Machine-learning estimates (not simulated directly).

At the ML-HSE06 + SOC level, InAs/Zn0.8125Cd0.1875S0.4375Te0.5625 on InP(001) (remark: this method failed a lab check) shows an electron barrier from the first layer into the second of 1.01 eV.
According to ML-HSE06 + SOC, GaSb/In0.8125Al0.1875As on InP(001) (remark: this method failed a lab check) has an electron barrier from the first layer into the second of -0.78 eV.
According to ML-HSE06 + SOC, In0.3125Al0.1875Ga0.5As0.3125P0.6875/Al0.875Ga0.125As0.1875Sb0.8125 on In0.75Al0.25As(001) (remark: this method failed a lab check) has an electron barrier from the first layer into the second of 0.58 eV.
According to ML-HSE06 + SOC, the GaSb/In₀.₁₈₇₅Al₀.₈₁₂₅As₀.₄₃₇₅P₀.₅₆₂₅ heterojunction, strained to In₀.₆₂₅Al₀.₃₇₅As (001) (remark: this method failed a lab check) has an electron barrier from the first layer into the second of -0.37 eV.
At the ML-HSE06 + SOC level, the AlSb/AlAs₀.₁₂₅Sb₀.₈₇₅ heterojunction, strained to In₀.₃₁₂₅Al₀.₆₈₇₅As₀.₄₃₇₅Sb₀.₅₆₂₅ (001) (remark: this method failed a lab check) shows an electron barrier from the first layer into the second of -0.02 eV.
According to ML-HSE06 + SOC, the GaP₀.₆₂₅Sb₀.₃₇₅/Si₀.₇₁₈₇₅Ge₀.₁₈₇₅Sn₀.₀₉₃₇₅ heterojunction, strained to Si₀.₂₅Ge₀.₇₅ (001) (remark: this method failed a lab check) has an electron barrier from the first layer into the second of -0.50 eV.
At the ML-HSE06 + SOC level, the Al₀.₅Ga₀.₅As/AlAs₀.₅₆₂₅Sb₀.₄₃₇₅ heterojunction, strained to Ge (001) (remark: this method failed a lab check) shows an electron barrier from the first layer into the second of -0.26 eV.
At the ML-HSE06 + SOC level, In0.9375Al0.0625As/In0.375Al0.625As0.1875P0.8125 on GaAs(001) (remark: this method failed a lab check) shows an electron barrier from the first layer into the second of 0.65 eV.
According to ML-HSE06 + SOC, the Cd₀.₀₆₂₅Mg₀.₉₃₇₅Se₀.₉₃₇₅Te₀.₀₆₂₅/Al₀.₅₆₂₅Ga₀.₄₃₇₅As₀.₆₈₇₅P₀.₃₁₂₅ heterojunction, strained to InP (001) (remark: this method failed a lab check) has an electron barrier from the first layer into the second of -0.24 eV.
At the ML-HSE06 + SOC level, the CdS₀.₂₅Se₀.₄₃₇₅Te₀.₃₁₂₅/Al₀.₀₆₂₅Ga₀.₉₃₇₅Sb heterojunction, strained to Zn₀.₆₈₇₅Cd₀.₃₁₂₅Se (001) (remark: this method failed a lab check) shows an electron barrier from the first layer into the second of 0.73 eV.
According to ML-HSE06 + SOC, Al0.8125Ga0.1875P/AlAs0.625P0.375 on InP(001) (remark: this method failed a lab check) has an electron barrier from the first layer into the second of 0.14 eV.
According to ML-HSE06 + SOC, the In₀.₆₂₅Ga₀.₃₇₅As/Si₀.₆₈₇₅Ge₀.₃₁₂₅ heterojunction, strained to InP (001) (remark: this method failed a lab check) has an electron barrier from the first layer into the second of 0.06 eV.
At the ML-HSE06 + SOC level, the GaAs₀.₆₂₅P₀.₃₇₅/Al₀.₆₂₅Ga₀.₃₇₅As heterojunction, strained to GaAs (001) (remark: this method failed a lab check) shows an electron barrier from the first layer into the second of 0.08 eV.
According to ML-HSE06 + SOC, the Ge/Si₀.₉₃₇₅Ge₀.₀₆₂₅ heterojunction, strained to Si₀.₆₂₅Ge₀.₃₇₅ (001) (remark: this method failed a lab check) has an electron barrier from the first layer into the second of -0.58 eV.
According to ML-HSE06 + SOC, the ZnSe/Al₀.₁₂₅Ga₀.₈₇₅As heterojunction, strained to GaAs (001) (remark: this method failed a lab check) has an electron barrier from the first layer into the second of -0.01 eV.
At the ML-HSE06 + SOC level, In0.5Al0.5As/Zn0.5Mg0.5S0.875Se0.125 on GaAs(001) (remark: this method failed a lab check) shows an electron barrier from the first layer into the second of 0.20 eV.